Values estimated by a neural network (not simulated directly):

[ML-r2SCAN+rVV10] Hf2Si(001) covered by VB(010) (remark: this method failed a lab check): work of separation = 5.33 J/m^2
[ML-r2SCAN+rVV10] Ta2FeCoSnSb (#160): formation energy per atom = -0.28 eV per atom
[ML-r2SCAN+rVV10 with HSE06 band edges] monolayer SnS on TiSe2 (remark: this method failed a lab check): Schottky barrier Φn = 1.88 eV
[ML-HSE06] Y2Te2S (#71), (011) slab, from the bulk band edges: IP = 5.72 eV
[ML-r2SCAN+rVV10] Sr2Na2Bi (#194), (0001) slab: surface energy γ = 0.34 J/m^2
[ML-r2SCAN+rVV10] amorphous Si62Al38 oxynitride with 31% N (remark: a learned potential made the glass): density (d) = 2.81 g/cm³
[ML-HSE06 + spin-orbit coupling] InP/CdxMg1−xSe (x = 0.4375) interface (substrate: Zn0.25Cd0.75Se(001)) (remark: this method failed a lab check): electron barrier from the first layer into the second layer = 0.32 eV
[ML-r²SCAN] LaNiRh4 (#63): shear modulus μ = 62 GPa
[ML-r2SCAN+U and HSE06] Cu2FeAlO4 (#13): high-frequency dielectric constant = 5.55
[ML-r²SCAN] Al4PtSi4 (Amm2): formation energy per atom = -0.14 eV per atom
[ML-r2SCAN with HSE06 band edges] HgMo2Te4 (R-3m), Al on Hg's site (remark: further charges may be stable): trap level Et − Ev (0/1-) = 0.94 eV
[ML-r²SCAN] Cu4CoGe2S7 (#5), (210) slab: surface energy γ = 0.57 J/m^2
[ML-r2SCAN+U] MgCuO2 (P4/nmm), (001) surface: surface energy γ = 0.86 J/m^2
[ML-r²SCAN] Te0.63Zn0.14Ga0.13Si0.1O1.795 glass (remark: a learned potential made the glass): zero-frequency dielectric constant = 15.7
[ML-r2SCAN+rVV10] Ba2MgIn3 (#8), (101) slab: E_vac − EF = 2.87 eV
[ML-r2SCAN, quasi-harmonic to first order] ZrCo4Sn (F-43m): direction-averaged linear expansion coefficient αL(300 K) computed with the r2SCAN functional = 13.0 ×10⁻⁶ K⁻¹
[ML-r²SCAN] CdZnTe2(001) contacted by Mg2La: interface energy E_int = -1.34 J/m^2
[ML-r2SCAN+rVV10 with HSE06 band edges] NbAs2(001)/Bi2MgO6(110) stack (remark: this method failed a lab check): Schottky barrier Φn = -1.01 eV
[ML-r²SCAN] RbTl(HF2)2 (#97), (211) slab, from the bulk band edges: IP = 6.50 eV
[ML-r2SCAN+rVV10] La3SiI3 (#214): predicted band gap = 0.00 eV
[ML-r²SCAN] Ca3MgSnTe5 (#156), neutral Ca vacancy (VCa), Ca-rich: formation enthalpy = 4.16 eV
[ML-r2SCAN+rVV10] single-layer α-In2Se3 (octahedral In down) on a Mo(111) electrode: ideal work of separation (unrelaxed) = 4.28 J/m^2
[ML-r2SCAN with hybrid band edges] single-layer WSe2 with a Ba0.8Sc0.2O1.1 overlayer (remark: a learned potential made the glass; this method failed a lab check): electron barrier from the semiconductor into the insulator = 2.59 eV
[ML-r²SCAN] YZr2N2 (#166), (01-12) slab: surface energy γ = 1.67 J/m^2